- LaZnSi2 [Immm], (031) surface: ML-DFT (r2SCAN) E_surf 0.92 J/m^2
- monolayer ZrS2 on WSi2(110): ML-r²SCAN+rVV10 with HSE06 band edges (remark: this method failed a lab check) n-type Schottky barrier 0.38 eV
- amorphous Si71Sr12Zr11Al6 oxide: ML-DFT (r2SCAN) (remark: a learned potential made the glass) DC dielectric constant 6.35
- Hf2Al3Si4Ir6O3 [P3, trigonal]: ML-DFT (r2SCAN) bulk modulus B_0 203 GPa
- Al2O3 covered by Cd3Ti: ML-DFT (r2SCAN) (remark: a learned potential made the glass; this method failed a lab check) effective work function (EWF) 3.74 eV
- Al2O3 covered by crystalline Ni3Tc: ML-DFT (r2SCAN) (remark: a learned potential made the glass) unrelaxed work of separation 1.58 J/m^2
- ordered AgInTe0.5Se1.5 [P1, triclinic], T/K = 300: ML-r²SCAN+rVV10 κ_lat without phonon-isotope scattering 0.70 W m-1 K-1
- ordered In0.8Al0.2P [I-4, tetragonal], single In ↔ Al site swap, charge: 0: ML-DFT (r2SCAN) energy required to interchange two atoms on nearby lattice sites -0.05 eV
- trigonal Ag2F(10-10)/tetragonal Tb2O2Te(103) Schottky contact: ML-r²SCAN+rVV10 with HSE06 band edges (remark: this method failed a lab check; 4f levels left out) n-type Schottky barrier 1.64 eV
- ScSi2 (scandium disilicide) [Ccce, orthorhombic]: ML-DFT (PBEsol) bulk modulus B_0 101 GPa
- HfSiO4 covered by crystalline Ta3ZrC4, interfacial oxygen 4.5 nm⁻²: ML-DFT (r2SCAN) (remark: a learned potential made the glass; this method failed a lab check) effective work function (EWF) 4.13 eV
- YB12/InAs(110) contact: ML-r²SCAN with HSE06 band edges (remark: this method failed a lab check) n-type Schottky barrier -0.58 eV
- CaSi2Se5 [Pbam, orthorhombic], Ca-site Pt: ML-r²SCAN+rVV10 with HSE06 band edges (remark: further charges may be stable) charge-state transition level (0/−1) referenced to the VBM 1.44 eV
- K3CuGeSi3 [Pmn21]: ML-hybrid DFT (HSE06) estimated energy band gap 1.57 eV
- (111)-oriented AgCu4Tb surface [F-43m, cubic]: ML-r²SCAN+rVV10 E_surf 1.74 J/m^2
- AlGa11O18 [P3, trigonal]: ML-DFT (r2SCAN) shear elastic modulus 102 GPa